film of hexagonal AlB2(10-11) on tetragonal La2O2Te(101)
functional: ML-r2SCAN+rVV10 with HSE06 band edges
remark: this method failed a lab check
electron barrier height: 2.3 eV

Ag2SnTe3 in Cmc21, (100) surface
functional: ML-r2SCAN+rVV10
surface energy: 0.3 J/m2